# Machine-learning estimates for materials that may not exist

ML-DFT-r2SCAN run on SnC (tin carbide) (space group No. 156) finished: mean linear CTE at room temperature = 4.2 ppm/K
ML-DFT-r2SCAN run on BaU2O6 (space group No. 60), (1 0 1) surface plane finished: valence band maximum below the vacuum level = 3.46 eV
ML-r2SCAN+U run on Ca4V2CoCu2O12 (space group No. 15) (remark: without LO-TO splitting) finished: maximum zone-center phonon frequency (no LO-TO splitting) = 841 1/cm
ML-DFT-r2SCAN run on Ag2Hf(BO3)2 (space group No. 12), hafnium–boron anti-site defect pair, charge: 0 finished: ΔE for site exchange of a nearby atom pair = 2.99 eV
ML-r2SCAN+rVV10 with HSE06 band edges run on Nb(110) on WO3(−101) (monoclinic tungsten trioxide structure) finished: n-type barrier height = -0.11 eV
ML-r2SCAN+rVV10 run on amorphous Sb-S-Ge (33 at.% S and 20 at.% Ge, balance Sb) (remark: a learned potential made the glass) finished: mass density = 4.85 g/cm³
ML-DFT-r2SCAN run on YbIrGe (space group Pnma) finished: intraband plasma frequency = 2.26 eV
ML-r2SCAN+rVV10 run on amorphous As29Si26Se45 (remark: a learned potential made the glass) finished: E_form = -0.20 eV per atom